Surrogate-model predictions

We ran ML-estimated HSE06 on a defect pair of barium on the hafnium site and interstitial oxygen in monoclinic hafnium dioxide (remark: shallow levels aren't counted) and found that its ε(+/0) − Ev is 0.84 eV.